Surrogate-model predictions

Task: estimate the surrogate r²SCAN+rVV10 result for the 1T-PtTe2(0001)/orthorhombic ZrTe5(010) interface.
Answer: work of separation 0.27 J/m²